Predictions of a model fitted to DFT for real and hypothetical materials (not calculations).

compound & space group & system & method & remark & result \\
\hline
Sr$_4$BiO$_{10}$B$_3$ & Cm & - & ML-HSE06 hybrid DFT & - & predicted band gap 4.70 eV \\
lithium ruthenium nitride LiRu$_7$N & R$\bar{3}$m & neutral nitrogen vacancy, N-rich & ML-r2SCAN meta-GGA & - & formation energy 1.56 eV \\
sodium protactinium tungsten oxide NaPaW$_3$O$_{12}$ & C2/c & (110) facet & an ML model of the study of adsorption in HSE06 (starting from r²SCAN's structures) & - & adsorption energy of O by HSE06 3.45 eV \\
calcium gold fluoride CaAuF & F$\bar{4}$3m & - & ML-DFT (PBEsol) & - & bulk modulus 64 GPa \\
1L phosphorene/ruthenium(11$\bar{2}$0) interface & - & - & ML-r²SCAN+rVV10 with HSE06 band edges & this method failed a lab check & electron barrier 0.68 eV \\
francium lanthanum zinc telluride FrLaZnTe$_3$ & Cmcm & - & ML-r²SCAN+rVV10 & - & electron effective mass 0.55 m_e \\
silver tin phosphide Ag$_3$Sn$_5$P$_6$ & P2 & - & ML-r2SCAN meta-GGA & - & predicted band gap 0.34 eV \\
nickel silver oxide Ni$_4$Ag$_2$O$_7$ & Cmmm & (010) facet & ML-r2SCAN meta-GGA & - & surface energy 0.87 J/m2 \\
yttrium copper fluoride YCu$_2$F$_6$ & C2/m & - & ML-r2SCAN meta-GGA & - & plasma frequency 0.84 eV \\
scandium rhodium silicide ScRhSi$_3$ & Cmmm & - & ML-r2SCAN meta-GGA & - & formation energy -0.68 eV/atom \\
SrS$_2$C$_2$N$_2$ & C2/c & hydrogen interstitial & ML-DD-RSH-CAM & further charges may be stable & transition level above valence band (0/-1) 3.59 eV \\
Rh & Fm$\bar{3}$m & dilute-limit Cr incorporation & ML-r2SCAN meta-GGA & - & heat of solution from its element -0.57 eV \\
Hf$_2$Cs$_5$ICl$_{11}$F$_3$ & P222$_1$ & - & ML-r²SCAN+rVV10 & - & electron effective mass 11.8 m_e \\
Nb$_5$Te$_4$(110) on top of yttrium disilicate (110) & - & - & ML-r²SCAN+rVV10 & this method failed a lab check & work of separation 0.56 J/m² \\
L-Mg$_2$NF & - & oxygen-for-fluorine substitution & ML-r²SCAN with HSE06 band edges & further charges may be stable & transition level above valence band (0/-1) 0.93 eV \\
divanadium carbide (111) (ζ-Fe2N structure) covered by iridium(001) & - & - & ML-r²SCAN+rVV10 & this method failed a lab check & work of separation 5.10 J/m² \\